Throughout this document, values are a machine-learned model's estimates of what the named functional would produce, not calculations or measurements. Some random noise has been added.

What does ML-estimated HSE06 hybrid DFT give for the neutral-interstitial binding energy of the Pt_i defect trapped by a vacancy decorated with one As on adjacent substitutional sites in diamond cubic Si (Fd-3m)? 4.67 eV.
Within the ML-estimated HSE06 hybrid DFT approximation, the E_b (energy cost of separating the pair) for neutral pair from neutral constituents for a Mn_i-Sr_Ti pair in anatase titanium dioxide (I4_1/amd, tetragonal) takes the value 4.0 eV.
With exchange and correlation described by ML-estimated HSE06 hybrid DFT, the binding energy for neutral defects (positive = bound) for the Bi_O-Ni_i complex in MgO (magnesium oxide) (Fm-3m) is 5.28 eV.
The binding energy (positive if they attract) (between neutral defects) for Cd on Ge's site next to In on Ge's site in diamond-cubic Ge (Fd-3m), according to ML-estimated HSE06 hybrid DFT, is 0.38 eV.
ML-estimated r2SCAN meta-GGA relaxed separation work for Mo (110) in contact with LiF (001) across an interface containing a sheet density of 9.5e14 S atoms per cm² (remark: not checked against measurements): about 0.2 J/m^2.
Checked the ML-estimated HSE06 hybrid DFT cluster binding energy (isolated neutral vacancy and dopants minus the neutral cluster) for the dopant-decorated vacancy AlC3V in germanium (Ge) and got 0.58 eV.
With ML-estimated HSE06 hybrid DFT, the E_bind (isolated defects minus complex) for neutral pair from neutral constituents for the Ru–N complex (Ru_i–N_i) in Si is 2.2 eV.
Within ML-estimated HSE06 hybrid DFT, the E_b (neutral pair from neutral constituents, positive means attraction) for a defect pair of a niobium atom occupying a germanium lattice site and a niobium atom occupying a silicon lattice site in zinc-blende Si0.5Ge0.5 (an ordered alloy) comes to 0.87 eV.
The ML-estimated r2SCAN meta-GGA data give the energy of segregation (dopant at the optimal interface site minus dopant in the semiconductor) for an interface between TiCu2Al and Si (110) containing Pd at an interstitial site (remark: an idealized interface) as -1.80 eV.
The full dissociation energy (cost of separating the cluster into a vacancy and individual dopants, all neutral) that ML-estimated HSE06 hybrid DFT assigns to a dopant-vacancy complex of composition Sn3AlV in Ge is 2.7 eV.
Within ML-estimated HSE06 hybrid DFT, the pairing energy (neutral defects, energy released on pairing) for the (Na_i + S_i) complex in corundum (Al2O3) comes to 4.5 eV.
Applied to substitutional P at the buried interface of ZrRh3-covered Ge (110) (remark: an idealized interface), ML-estimated r2SCAN meta-GGA gives the segregation energy (energy change on moving the dopant from inside the semiconductor to its most stable interface site) as -1.56 eV.
